## CsHf2(AsO4)3 (space group R-3c), Si on As's site
ML-r2SCAN with HSE06 band edges results
remark: further charges may be stable
(-/0) defect level above the top of the valence band: 1.7 eV

## N3VZn2 (space group #36), interstitial N (N_i)
ML-HSE06 hybrid DFT results
remark: further charges may be stable
(-/0) defect level above the top of the valence band: 2.0 eV